Machine-learning estimates for real and hypothetical materials (not simulated directly)

Q: What does an ML model of the study of a defect (r2SCAN, against HSE06's band edges) give for Mo substituting for W in tungsten trioxide (Pnma, No. 62) (remark: further charges may be stable)?
A: The ΔH_f of the defect at E_F = E_VBM + E_g/2 in its most favorable growth limit is -0.24 eV.

Q: What does ML-DFT (r2SCAN) give for a neutral N vacancy in Sr3GaN3 (P63/m) (N-rich)?
A: The energy of formation is 1.27 eV.

Q: What does ML-r2SCAN+rVV10 give for amorphous Sn60Te40 oxide (remark: a learned potential made the glass)?
A: The per-atom formation energy is -1.51 eV/atom.

Task: estimate the ML-r2SCAN+rVV10 result for Mo2As (101) (Fddd, No. 70).
Answer: electron work function 4.43 eV

Task: estimate the ML-hybrid DFT (HSE06) result for Be substituting for B in AlCu2BS4 (I-4, No. 82) (remark: further charges may be stable).
Answer: (-1/0) CTL above the VBM 0.23 eV

Task: estimate the ML model of a dielectric-dependent hybrid+SOC result for the interface of NaTaO3 with SrGeO3 (substrate: SrGeO3(001)) (remark: this method failed a lab check).
Answer: VBO (NaTaO3 relative to SrGeO3) -0.42 eV

Task: estimate the ML-PBEsol+U result for CaIn2F6 (C2/c).
Answer: static ε_r 11.5

Q: What does ML-r2SCAN+U give for NbTi2O5 (Pca21, No. 29)?
A: The m_h is 4.8 m₀.